Within ML-r2SCAN+rVV10, MoSe2(0001) with a MgWO4(110) overlayer (remark: this method failed a lab check) is found to have a work of separation W_sep of 0.26 J/m². Within ML-DFT-r2SCAN, tetragonal Cd6 Sb1 Si1(102) surface [P4/nmm, tetragonal] is found to have a surface energy per unit area of 0.41 J/m². Within ML-HSE06+SOC, the junction between In0.1875Ga0.8125As0.1875Sb0.8125 and In0.1875Al0.75Ga0.0625As0.1875Sb0.8125 (substrate: InP(001)) (remark: this method failed a lab check) is found to have an electron barrier from the first layer into the second layer of 0.26 eV. Within ML-DFT-r2SCAN, orthorhombic C4 Hf1 Sc2 Ta1 [Pnnm, orthorhombic] is found to have a K0 of 218 GPa.